Surrogate-model predictions for possibly hypothetical materials (not first-principles results)

| crystal | space group | method | result |
|---|---|---|---|
| NaBiNiWO₆ | R3, #146 | ML-HSE | predicted band-gap energy 3.9 eV |
| YCoNiB₂ (100) | I4̄m2, #119 | an ML model of the study of adsorption in HSE06+D4 (starting from r2SCAN's structures) | ΔE_ads of O (HSE06-D4) -2.5 eV |